At the ML-r2SCAN+rVV10 with HSE06 band edges level, a Fe(100) [Im3̄m] contact to SiS₂(010) [Ibam] (remark: this method failed a lab check) shows an E_c − E_F at the interface of 2.07 eV.

According to ML-r2SCAN+rVV10 with HSE06 band edges, P-62m Yb3Si5(10-10) on Fm-3m Li3Sb(100) (remark: this method failed a lab check) has an E_c − E_F at the interface of 0.96 eV.